Estimates for ideal, clean interfaces

cubic FeCo(110)/rhombohedral Ni3C(01-12) interface
functional: ML-estimated r²SCAN+rVV10
ideal work of separation (W_sep): 4.12 J m⁻²

bcc Li(100)/tetragonal Nb5Se4(110) interface
functional: ML-estimated r²SCAN+rVV10
ideal work of separation (W_sep): 1.32 J m⁻²

cubic YH2(111)/CdSb-type ZnAs(010) interface
functional: ML-estimated r²SCAN+rVV10
remark: this method failed a lab check: work of separation
ideal work of separation (W_sep): 1.3 J m⁻²

cubic LaS(100)/rhombohedral SrCN2(01-12) interface
functional: ML-estimated r²SCAN+rVV10
remark: this method failed a lab check: work of separation
ideal work of separation (W_sep): 0.98 J m⁻²

rhombohedral Ti2O3(0001)/rock-salt LiI(111) interface
functional: ML-estimated r²SCAN+rVV10
remark: this method failed a lab check: work of separation
ideal work of separation (W_sep): 1.05 J m⁻²

FeB-type ZrGe(001)/hexagonal TaB2(0001) interface
functional: ML-estimated r²SCAN+rVV10
ideal work of separation (W_sep): 3.82 J m⁻²

A15 Nb3Te(111)/fluorite CaF2(111) interface
functional: ML-estimated r²SCAN+rVV10
remark: this method failed a lab check: work of separation
ideal work of separation (W_sep): 0.94 J m⁻²

anti-Ruddlesden–Popper Ca4Bi2O(001)/cubic CrN(100) interface
functional: ML-estimated r²SCAN+rVV10
ideal work of separation (W_sep): 1.09 J m⁻²

orthorhombic Ca2Sn(100)/cubic SrSe(100) interface
functional: ML-estimated r²SCAN+rVV10
ideal work of separation (W_sep): 0.73 J m⁻²

zinc-blende BeTe(100)/cubic Si(100) interface
functional: ML-estimated r²SCAN+rVV10
ideal work of separation (W_sep): 1.28 J m⁻²

tetragonal Ti5Se4(110)/monoclinic InTaO4(010) interface
functional: ML-estimated r²SCAN+rVV10
remark: this method failed a lab check: work of separation
ideal work of separation (W_sep): 1.26 J m⁻²

cubic LaPd3(100)/hexagonal CaAgAs(10-10) interface
functional: ML-estimated r²SCAN+rVV10
remark: this method failed a lab check: work of separation
ideal work of separation (W_sep): 2.56 J m⁻²

orthorhombic Pd3S(001)/hexagonal TaB2(10-11) interface
functional: ML-estimated r²SCAN+rVV10
ideal work of separation (W_sep): 2.7 J m⁻²

orthorhombic FeB(001)/cubic TiC(100) interface
functional: ML-estimated r²SCAN+rVV10
ideal work of separation (W_sep): 3.01 J m⁻²

MAX-phase Ti2GaN(0001)/hexagonal YCu5(10-10) interface
functional: ML-estimated r²SCAN+rVV10
ideal work of separation (W_sep): 3.66 J m⁻²

rhombohedral RbLaO2(10-14)/spinel MgSc2S4(100) interface
functional: ML-estimated r²SCAN+rVV10
ideal work of separation (W_sep): 1.09 J m⁻²

tetragonal Ba2Nb5O9(001)/cubic YbHg(100) interface
functional: ML-estimated r²SCAN+rVV10
ideal work of separation (W_sep): 1.95 J m⁻²

Fm-3m Au(110) on Pnma Ni2Si(001)
functional: ML-estimated r²SCAN+rVV10
ideal work of separation (W_sep): 2.93 J m⁻²

tetragonal WB(001)/tetragonal Hf2Si(001) interface
functional: ML-estimated r²SCAN+rVV10
ideal work of separation (W_sep): 4.73 J m⁻²

tetragonal TiAl(110)/hexagonal WC(10-10) interface
functional: ML-estimated r²SCAN+rVV10
ideal work of separation (W_sep): 5.1 J m⁻²

P63/mmc Cd(10-10) on P63/mmc Ti(0001)
functional: ML-estimated r²SCAN+rVV10
ideal work of separation (W_sep): 2.75 J m⁻²

Fm-3m Rh(100) on P213 CoSi(100)
functional: ML-estimated r²SCAN+rVV10
ideal work of separation (W_sep): 4.55 J m⁻²

P-3m1 SrMg2Bi2(0001) on P-3m1 Ge2Sb2Te5(0001)
functional: ML-estimated r²SCAN+rVV10
ideal work of separation (W_sep): 0.4 J m⁻²

hexagonal Re(0001)/SiO2(100) [I-42d] interface
functional: ML-estimated r²SCAN+rVV10
remark: this method failed a lab check: work of separation
ideal work of separation (W_sep): 2.24 J m⁻²

tetragonal Sn(101)/orthorhombic IrGe(001) interface
functional: ML-estimated r²SCAN+rVV10
ideal work of separation (W_sep): 2.03 J m⁻²

cubic CoAl(100)/rhombohedral Cs2O(0001) interface
functional: ML-estimated r²SCAN+rVV10
remark: this method failed a lab check: work of separation
ideal work of separation (W_sep): 0.52 J m⁻²

cubic TaN(100)/cubic Ti2C(111) interface
functional: ML-estimated r²SCAN+rVV10
ideal work of separation (W_sep): 4.37 J m⁻²

hexagonal Nb2AlC(0001)/α-Pt2Si(112) interface
functional: ML-estimated r²SCAN+rVV10
ideal work of separation (W_sep): 4.61 J m⁻²

body-centered tetragonal In(101)/rhombohedral CuAlO2(11-20) interface
functional: ML-estimated r²SCAN+rVV10
remark: this method failed a lab check: work of separation
ideal work of separation (W_sep): 0.76 J m⁻²

CsCl-type TbZn(110)/tetragonal Ta5Si3(110) interface
functional: ML-estimated r²SCAN+rVV10
ideal work of separation (W_sep): 3.34 J m⁻²

tetragonal InGaAs2(112) [zincblende (110)]/tetragonal LaOCl(001) interface
functional: ML-estimated r²SCAN+rVV10
ideal work of separation (W_sep): 0.23 J m⁻²

cubic LaMg(110)/tetragonal PbTiO3(210) interface
functional: ML-estimated r²SCAN+rVV10
remark: this method failed a lab check: work of separation
ideal work of separation (W_sep): 2.64 J m⁻²